Estimated by a model fitted to DFT

ML-predicted r²SCAN+rVV10 run on P6/mmm YSi2(10-10)/R-3m Ti8C5(01-12) interface finished: interface separation energy = 3.01 J m⁻²